Predictions of a model fitted to DFT for materials that may not exist:

ML-HSE06 + SOC run on InxGa1−xAs (x = 0.4375)/In0.625Ga0.375As0.5P0.5 heterostructure grown on InP(110) (remark: this method failed a lab check) finished: valence band lineup (In0.4375Ga0.5625As measured from In0.625Ga0.375As0.5P0.5) = 0.2 eV
ML-HSE06 + SOC run on AlSb/In0.125Al0.5Ga0.375Sb on In0.1875Al0.8125Sb(001) (remark: this method failed a lab check) finished: valence band lineup (AlSb measured from In0.125Al0.5Ga0.375Sb) = -0.2 eV
ML-HSE06 + SOC run on Ge/Al0.5Ga0.5As0.5Sb0.5 on GaAs(001) (remark: this method failed a lab check) finished: valence band lineup (Ge measured from Al0.5Ga0.5As0.5Sb0.5) = 0.2 eV
ML-HSE06 + SOC run on InxGa1−xAs (x = 0.1875)/gallium antimonide heterostructure grown on InP(001) (remark: this method failed a lab check) finished: valence band lineup (In0.1875Ga0.8125As measured from GaSb) = -0.7 eV
ML-HSE06 + SOC run on Hg0.5625Mg0.4375S0.5625Te0.4375/germanium heterostructure grown on Ge(001) (remark: this method failed a lab check) finished: valence band lineup (Hg0.5625Mg0.4375S0.5625Te0.4375 measured from Ge) = -0.7 eV
ML-HSE06 + SOC run on In0.3125Ga0.6875As0.75Sb0.25/Hg0.1875Zn0.8125Se0.8125Te0.1875 heterostructure grown on InP(001) (remark: this method failed a lab check) finished: valence band lineup (In0.3125Ga0.6875As0.75Sb0.25 measured from Hg0.1875Zn0.8125Se0.8125Te0.1875) = 0.7 eV
ML-HSE06 + SOC run on In0.5625Ga0.4375As0.5625Sb0.4375/In0.4375Al0.5625As on Ge(110) (remark: this method failed a lab check) finished: valence band lineup (In0.5625Ga0.4375As0.5625Sb0.4375 measured from In0.4375Al0.5625As) = 1.0 eV
ML-HSE06 + SOC run on ZnxCd1−xSe (x = 0.1875)/ZnxMg1−xTe (x = 0.75) heterostructure grown on ZnTe(001) (remark: this method failed a lab check) finished: valence band lineup (Zn0.1875Cd0.8125Se measured from Zn0.75Mg0.25Te) = -0.6 eV
ML-HSE06 + SOC run on AlAs1−xSbx (x = 0.0625)/In0.125Ga0.875As0.75P0.25 heterostructure grown on InP(001) (remark: this method failed a lab check) finished: valence band lineup (AlAs0.9375Sb0.0625 measured from In0.125Ga0.875As0.75P0.25) = -0.4 eV
ML-HSE06 + SOC run on In0.25Ga0.75As0.5625P0.4375/In0.6875Ga0.3125As0.5P0.5 heterostructure grown on InP(001) (remark: this method failed a lab check) finished: valence band lineup (In0.25Ga0.75As0.5625P0.4375 measured from In0.6875Ga0.3125As0.5P0.5) = 0.2 eV
ML-HSE06 + SOC run on HgxMg1−xS (x = 0.3125)/InxGa1−xP (x = 0.9375) heterostructure grown on GaAs(001) (remark: this method failed a lab check) finished: valence band lineup (Hg0.3125Mg0.6875S measured from In0.9375Ga0.0625P) = -1.2 eV
ML-HSE06 + SOC run on Si0.28125Ge0.625Sn0.09375/Si0.09375Ge0.90625 on Ge(110) (remark: this method failed a lab check) finished: valence band lineup (Si0.28125Ge0.625Sn0.09375 measured from Si0.09375Ge0.90625) = 0.0 eV